Approximate values: calculated results with some random noise added.

Going by approximate r2SCAN, the work per unit area to separate the interface without relaxation for crystalline IrPt/ZrO₂ (remark: a learned potential made the glass) should be 1.83 J/m2.
The approximate PBE0 functional places the ε(0/1−) − Ev for the Cl–Zr complex (ClO–ZrAl) in alpha-Al₂O₃ (remark: Cl_O–Zr_Al(-1) has rearranged away from the named sites; the host may rearrange around Cl_O–Zr_Al(-1)) at about 7.3 eV.
Evaluating the Schottky barrier to the valence band for crystalline PdRu/ZrO₂ (remark: a learned potential made the glass; doubtful) with approximate r2SCAN with HSE06 band edges gives 3.6 eV.
Entry for C on Si's site next to Cl on C's site in 4H-SiC (P63mc) (remark: C_Si–Cl_C(-1) can rearrange into a lower defect; C_Si–Cl_C can rearrange into a lower defect): approximate HSE06 pair binding energy for EF at the CBM (positive if bound) = 2.53 eV.
Approximate HSE06 predicts the Ec − ε(2+/1+) for the Hf–vacancy complex (HfAl–VN) in wurtzite AlN to be 2.93 eV.
Method: approximate r2SCAN (VASP, relaxed); property: change in electron Schottky barrier height; structure: Se_Si at the a-Ti₀.₅₀(Si,Ge)0.50/Si₀.₅Ge₀.₅ contact (sample 2, plane 1, site 4, neighbors: 4 Ti, 1 Ge, 2 Si); value: about -0.01 eV.
Estimated ε(0/1−) − Ev for P on Si's site next to Ti on Hf's site in HfSiO4 (I41/amd) (approximate PBE0): about 5.8 eV.
Based on approximate r2SCAN, the bulk-to-interface segregation energy ΔE_seg (In₀.₂₅Ga₀.₇₅N bulk reference) for a substitutional Al impurity (Ga or In site) at the In₀.₂₅Ga₀.₇₅N/GaN(0001) interface (2.85·10¹⁴ at./cm²) is estimated at about 0.0 eV.
Turning to hexagonal CdSe (112̄0) on a SrMoO₄ (112) substrate, the approximate r2SCAN+rVV10 with HSE06 band edges conduction band offset of CdSe with respect to SrMoO₄ amounts to -1.2 eV.
For reference, the approximate r2SCAN 3D migration energy Em (upper bound) for the Zr–vacancy pair moving on the La sublattice in La₂O₃ (P3̄m1, #164, hexagonal, doubly negative) is 3.01 eV.
If you need the segregation energy at the most favorable site for Tl in Co at 700 K, approximate r2SCAN gives about -1.68 eV.
When diffusion of interstitial Br in BAs (F4̄3m, #216, zinc-blende, singly negative) is treated with approximate HSE06, the migration barrier in all three dimensions is about 0.82 eV.
According to approximate HSE06, the migration barrier in all three dimensions for diffusion of interstitial Cr in CdTe (F4̄3m, #216, zinc-blende, singly positive, unpaired electrons: 5) (remark: The lowest form's or the saddle's largest moves, in the smaller cell and then in HSE06, add up to over 0.8 Å, so HSE06's value is less sure) equals 0.01 eV.
